Estimates, from a fitted model

For each compound: ML-estimated band gap E_g [eV]; ML-estimated mean atomic volume [Å³]; ML-estimated melting temperature [kelvin]; ML-estimated bulk modulus [GPa]; ML-estimated rigidity [gigapascals]
FeH$_{6}$Br$_{2}$N$_{2}$ | 2.82, 12.7, 560, 21.5, 11.1
NaCr2GaH4O10 (C2/m) | 2.57, 10.9, 750, 42.4, 23.6
Bi$_{3}$InSn$_{1.94}$Ge$_{0.06}$Se$_{8}$ | 0.63, 28, 930, 40.4, 19.2
KNd$_{2}$Ag$_{3}$Te$_{5}$ | 1.22, 30, 1200, 36.8, 17.7
YTaS$_{4}$ | 1.60, 22, 1600, 60, 26.2
Cu$_{1.4}$Fe$_{1.6}$Se$_{4}$Sn | 0.89, 23, 990, 48.6, 21.1
Tb4Ho6Ti3S21 | 1.07, 21, 1700, 83, 41.7
Fe$_{0.7}$Mn$_{0.3}$S | 1.24, 17.8, 1400, 63, 27.9